ML-r2SCAN+rVV10 predicts that non-crystalline Ti-Bi-Al-Ta-O (cation ratio Ti:Bi:Al:Ta = 73:11:8:8) (remark: a learned potential made the glass) has a formation energy E<sub>f</sub> of -3.1 eV atom⁻¹.
ML-r2SCAN meta-GGA predicts that tetragonal Hf<sub>3</sub>N<sub>2</sub>O<sub>3</sub> (P4<sub>2</sub>/mnm, tetragonal) has a modulus of elasticity in shear of 79 GPa.
ML-r2SCAN meta-GGA gives Ag2Zn3Al4 (I4/mmm) a modulus of elasticity in shear of 29 GPa.
ML-r2SCAN+U and HSE06 gives monoclinic nickel chromium fluoride NiCrF<sub>5</sub> (C2/c, monoclinic) a static relative permittivity of 5.5.
ML-r2SCAN+rVV10 predicts that Cr(110) deposited on WSi<sub>2</sub>(110) (molybdenum disilicide type) (remark: this method failed a lab check) has a work of separation of 4.5 J/m².
ML-HSE06 + SOC gives GaAs/GaP on GaAs(001) (remark: this method failed a lab check) a conduction band offset (GaP relative to GaAs) of 0.0 eV.
ML-HSE06 hybrid DFT gives monoclinic cesium tin selenide Cs<sub>2</sub>SnSe<sub>3</sub> (P2<sub>1</sub>/c, monoclinic) a predicted bandgap energy of 2.7 eV.
ML-r2SCAN meta-GGA predicts that monoclinic bismuth scandium titanium oxide Bi<sub>3</sub>ScTi<sub>3</sub>O<sub>12</sub> (Pc, monoclinic) has a bulk modulus of 103 GPa.
ML-r2SCAN+rVV10 predicts that bilayer GaO(OH) (remark: this method failed a lab check) has a work of separation of 0.82 J/m².
ML-r2SCAN meta-GGA predicts that fluorine in cobalt at 750 K has an intergranular segregation free energy of -1.3 eV.
ML-r2SCAN meta-GGA predicts that CaB8Pb6O19 (Pmn21) has a static relative permittivity of 17.
ML-r2SCAN+rVV10 predicts that amorphous Al51Sr23Ba17Ge9 oxide (remark: a learned potential made the glass) has a formation energy E<sub>f</sub> of -3.1 eV atom⁻¹.
ML-r2SCAN+rVV10 with HSE06 band edges predicts that monolayer SnSe2 on TiN(100) (remark: this method failed a lab check) has a Schottky barrier to the conduction band of 0.0 eV.
ML-HSE06 hybrid DFT gives rhombohedral BHHgS (R3m, rhombohedral) an optical permittivity ε<sub>opt</sub> of 9.
ML-r2SCAN+D3 gives non-crystalline Te-As-Sb (34 at.% As and 24 at.% Sb, balance Te) (remark: a learned potential made the glass) a predicted band gap E<sub>g</sub> excluding band-tail states of 1.0 eV.
ML-r2SCAN+rVV10 predicts that amorphous As12Ge12Se70Te6 (remark: a learned potential made the glass) has a mass density (ρ) of 4.4 g/cm³.